# Approximate values from a learned model (not calculations)

According to ML-r²SCAN, the (312̄) surface plane of C₅H₄CuNS [C2/c, monoclinic] has an IP of 4.41 eV.

According to ML-r²SCAN+rVV10, the (110) surface plane of Na₂ZnCl₂F₂ [I4/mmm, tetragonal] has an IP of 7.29 eV.

At the ML-r²SCAN level, the (110) surface plane of Cu₂CdCl₄ [P4̄2m, tetragonal] shows an IP of 5.48 eV.

At the ML-r²SCAN+rVV10 level, the (001) surface plane of BaSn₂N₂(NH)₂ [P2₁/m, monoclinic] shows an IP of 3.23 eV.